Machine-learning estimates, not calculations

Im-3m Fe(111) on P-62m CaAgP(0001) / estimated r2SCAN+rVV10 (remark: this method failed a lab check: work of separation) / work of interfacial separation: 1.6 J m⁻²
Fm-3m ZrC(100) on Fd-3m ZnAl2S4(100) / estimated r2SCAN+rVV10 (remark: this method failed a lab check: work of separation) / work of interfacial separation: 0.6 J m⁻²
antifluorite diiridium phosphide (110) on tetragonal iron platinum (101) / estimated r2SCAN+rVV10 / work of interfacial separation: 3.4 J m⁻²
hexagonal niobium disilicide (0001) on cubic BaMoO3(110) / estimated r2SCAN+rVV10 / work of interfacial separation: 1.7 J m⁻²
orthorhombic potassium peroxide (110) on rock-salt potassium hydride (110) / estimated r2SCAN+rVV10 / work of interfacial separation: 0.4 J m⁻²
cubic zinc selenide (110) on orthorhombic cobalt sulfarsenide (010) / estimated r2SCAN+rVV10 / work of interfacial separation: 0.7 J m⁻²
monoclinic niobium triselenide (001) on B20 PdGa(100) / estimated r2SCAN+rVV10 / work of interfacial separation: 1 J m⁻²
P63/mmc Nb2GaC(0001) on P-4m2 AlGaAs2(112) [zincblende (110)] / estimated r2SCAN+rVV10 (remark: this method failed a lab check: work of separation) / work of interfacial separation: 2.9 J m⁻²
chalcopyrite-type CuPN2(100) on monoclinic Ga4GeO8(20-1) / estimated r2SCAN+rVV10 / work of interfacial separation: 0.9 J m⁻²
cubic AuZn(110) on rhombohedral nickel(II) sulfide (02-21) / estimated r2SCAN+rVV10 / work of interfacial separation: 1.5 J m⁻²
rock salt-structured titanium carbide (001) with a potassium(110) overlayer / estimated r2SCAN+rVV10 (remark: this method has passed no lab check, and failed one on pairs that react) / work of separation (WoS): 0.7 J m⁻²
P4/nmm LaOBr(001) on P42/mnm SnO2(100) / estimated r2SCAN+rVV10 / work of interfacial separation: 0.3 J m⁻²